Surrogate-model predictions

When the nearest-neighbour pair of the Ge-on-Si substitution and the In_C substitutional defect in 4H-SiC is calculated with ML-estimated HSE06, the pair binding energy for a Fermi level at mid-gap is -0.02 eV.

When the nearest-neighbour pair of Fe at a site normally held by Ga and Na occupying one Ga site in wurtzite GaN is calculated with ML-estimated HSE06, the binding energy (positive if they attract) (between neutral defects) is 0.4 eV.

When Al at a site normally held by Hf immediately neighbouring an interstitial N atom in monoclinic HfO2 is calculated with ML-predicted HSE06, the fixed-charge binding energy (q = 0) is 1.38 eV.

When the Ti-on-Al substitution paired with the Li_Al substitutional defect at nearest-neighbour distance in sapphire (Al2O3) is calculated with ML-estimated HSE06, the binding energy of the -3 complex is -0.91 eV.

When the first-neighbour pair formed by a single Ni interstitial and one Fe atom in an interstitial position in β-Ga2O3 [C2/m] is calculated with ML-predicted HSE06, the association energy for Fe_i(+1) + Ni_i(0) → Fe_i–Ni_i(+1) is 0.2 eV.

When In on the Si site beside Ga replacing a Ge atom in SiGe, ordered as zinc blende (the real alloy is random) is calculated with surrogate HSE06, the binding energy of the complex formed via Ga_Ge(-1) + In_Si(-1) + 2 h⁺ → Ga_Ge–In_Si(0) is 0.02 eV.

We ran ML-predicted HSE06 on Te on O's site next to interstitial F in monoclinic ZrO2 and found that its charge-conserving binding energy for Te_O(+4) + F_i(+1) → Te_O–F_i(+5) is 2.3 eV.

We ran ML-estimated HSE06 on N occupying one O site directly beside P substituting for O in α-quartz SiO2 and found that its energy released by the reaction N_O(0) + P_O(+1) → N_O–P_O(+1) is 2.38 eV.

We ran ML-HSE06 on a complex of Se substituting for O and substitutional Y on the Zr sublattice in HfZrO4 [Pc] (an ordered alloy) and found that its binding energy with the Fermi level at the host's own trapped hole's level is 1.15 eV.

We ran surrogate HSE06 on a complex of F at a site normally held by Si and a single Ag atom replacing Si at nearest-neighbour separation in silicon and found that its Fermi-level-dependent binding energy at the valence band's top is 2.14 eV.

We ran ML-estimated HSE06 on a complex of Be replacing a Mo atom and Be in place of one Mo atom in 2H-MoS2 [P63/mmc] and found that its pair binding energy at total charge -3 is 0.3 eV.

We ran estimated HSE06 on a complex of a C atom at an interstitial site and interstitial K in zinc-blende CdTe and found that its binding energy (positive if they attract) (C_i(0) + K_i(+1) → C_i–K_i(+1)) is 0.35 eV.